Machine-learning estimates, not calculations

α-Al2O3 (space group R-3c), Ga on Al's site next to W on Al's site
functional: estimated hybrid DFT (HSE06)
remark: shallow levels aren't counted
transition level above valence band (-3/-4): 8.08 eV

quartz (silica) (space group P3_221), nearest-neighbor K_i–Se_O pair
functional: ML-predicted hybrid DFT (HSE06)
remark: shallow levels aren't counted
transition level above valence band (+1/-1): 6.15 eV

rutile tin dioxide, nearest-neighbor Sc_Sn–La_Sn pair
functional: estimated hybrid DFT (HSE06)
remark: shallow levels aren't counted
transition level above valence band (-1/-2): 1.66 eV

2H-tungsten diselenide, nearest-neighbor W_i–S_Se pair
functional: estimated hybrid DFT (HSE06)
remark: shallow levels aren't counted
transition level above valence band (+1/0): 1.09 eV

BN (space group F-43m), As on N's site next to interstitial Li
functional: estimated hybrid DFT (HSE06)
remark: shallow levels aren't counted
transition level above valence band (+1/-1): 5.11 eV

4H-silicon carbide, nearest-neighbor F_C–Cl_Si pair
functional: ML-estimated hybrid DFT (HSE06)
remark: shallow levels aren't counted
transition level above valence band (+3/+2): 0.57 eV

rhombohedral LaAlO3 (space group R-3c), Ca on La's site next to Zn on Al's site
functional: surrogate hybrid DFT (HSE06)
remark: shallow levels aren't counted
transition level above valence band (0/-1): 0.67 eV

hexagonal La2O3 (space group P-3m1), C on O's site next to Lu on La's site
functional: ML-hybrid DFT (HSE06)
remark: shallow levels aren't counted
transition level above valence band (+2/0): 3.1 eV

HZO (space group Pc), nearest-neighbor V_Zr–S_O pair, ordered mixed crystal
functional: ML-estimated hybrid DFT (HSE06)
remark: shallow levels aren't counted
transition level above valence band (+4/+2): 1.93 eV

alpha-gallium nitride, nearest-neighbor N_i–La_Ga pair
functional: ML-hybrid DFT (HSE06)
remark: shallow levels aren't counted
transition level above valence band (+1/0): 1.73 eV

bixbyite indium oxide (space group Ia-3), nearest-neighbor Ti_In–S_O pair
functional: ML-predicted hybrid DFT (HSE06)
remark: shallow levels aren't counted
transition level above valence band (+5/+3): 0.67 eV

zinc-blende ZnSe (space group F-43m), C on Zn's site next to Te on Se's site
functional: surrogate hybrid DFT (HSE06)
remark: shallow levels aren't counted
transition level above valence band (+2/0): 1.17 eV

rutile titanium dioxide (space group P4_2/mnm), nearest-neighbor Mg_Ti–Cl_O pair
functional: surrogate hybrid DFT (HSE06)
remark: shallow levels aren't counted
transition level above valence band (+3/+1): 0.47 eV

cubic diamond (carbon), nearest-neighbor Sn_C–Si_C pair
functional: ML-predicted hybrid DFT (HSE06)
remark: shallow levels aren't counted
transition level above valence band (+1/0): 1.18 eV

alpha-SnO (space group P4/nmm), Fe on Sn's site next to N on O's site
functional: ML-estimated hybrid DFT (HSE06)
remark: shallow levels aren't counted
transition level above valence band (+1/0): 0.13 eV

monoclinic hafnium oxide (space group P2_1/c), nearest-neighbor Sn_Hf–Mn_Hf pair
functional: ML-estimated hybrid DFT (HSE06)
remark: shallow levels aren't counted
transition level above valence band (+1/0): 1.12 eV

cubic indium phosphide (space group F-43m), nearest-neighbor V_In–Sr_In pair
functional: ML-estimated hybrid DFT (HSE06)
remark: shallow levels aren't counted
transition level above valence band (-2/-3): 1.11 eV

CuAu-I ordered InGaAs2, nearest-neighbor Te_As–C_Ga pair, ordered mixed crystal
functional: ML-estimated hybrid DFT (HSE06)
remark: shallow levels aren't counted
transition level above valence band (+2/0): 0.49 eV

zinc-blende gallium arsenide (space group F-43m), nearest-neighbor O_As–Lu_Ga pair
functional: ML-hybrid DFT (HSE06)
remark: shallow levels aren't counted
transition level above valence band (+1/-1): 0.88 eV

wurtzite aluminum nitride, nearest-neighbor Sr_Al–Nb_Al pair
functional: surrogate hybrid DFT (HSE06)
remark: shallow levels aren't counted
transition level above valence band (+2/+1): 0.37 eV

zinc-blende SiGe, nearest-neighbor O_Si–I_Ge pair, ordered mixed crystal
functional: surrogate hybrid DFT (HSE06)
remark: shallow levels aren't counted
transition level above valence band (0/-1): 1.06 eV

diamond-cubic germanium (space group Fd-3m), nearest-neighbor Sb_Ge–Co_Ge pair
functional: estimated hybrid DFT (HSE06)
remark: shallow levels aren't counted
transition level above valence band (+1/0): 0.12 eV

baddeleyite (zirconia), nearest-neighbor W_Zr–Re_Zr pair
functional: surrogate hybrid DFT (HSE06)
remark: shallow levels aren't counted
transition level above valence band (-1/-2): 4.84 eV

fluorite calcium fluoride, nearest-neighbor Sn_Ca–Ca_F pair
functional: ML-estimated hybrid DFT (HSE06)
remark: shallow levels aren't counted
transition level above valence band (+5/+3): 3.6 eV

c-silicon, nearest-neighbor Na_i–Co_i pair
functional: ML-predicted hybrid DFT (HSE06)
remark: shallow levels aren't counted
transition level above valence band (+2/+1): 0.71 eV

beta-silicon nitride (space group P6_3/m), nearest-neighbor Zn_Si–C_N pair
functional: surrogate hybrid DFT (HSE06)
remark: shallow levels aren't counted
transition level above valence band (-2/-3): 3.92 eV

cubic scandium oxide, nearest-neighbor Ta_Sc–C_O pair
functional: surrogate hybrid DFT (HSE06)
remark: shallow levels aren't counted
transition level above valence band (0/-1): 5.42 eV

HfSiO4 (space group I41/amd), Ge on Hf's site next to a vacancy of Si
functional: estimated hybrid DFT (HSE06)
remark: shallow levels aren't counted
transition level above valence band (0/-1): 2.26 eV

2H-molybdenum disulfide (space group P6_3/mmc), nearest-neighbor Zn_Mo–P_S pair
functional: ML-predicted hybrid DFT (HSE06)
remark: shallow levels aren't counted
transition level above valence band (-1/-2): 1 eV

alpha-quartz GeO2 (space group P3121), N on O's site next to Te on O's site
functional: ML-predicted hybrid DFT (HSE06)
remark: shallow levels aren't counted
transition level above valence band (+1/0): 2.92 eV

cubic Y2O3 (space group Ia-3), Sr on Y's site next to interstitial H
functional: ML-predicted hybrid DFT (HSE06)
remark: shallow levels aren't counted
transition level above valence band (+1/0): 0.34 eV

monoclinic gallium oxide, nearest-neighbor F_i–Zn_Ga pair
functional: estimated hybrid DFT (HSE06)
remark: shallow levels aren't counted
transition level above valence band (0/-1): 1.33 eV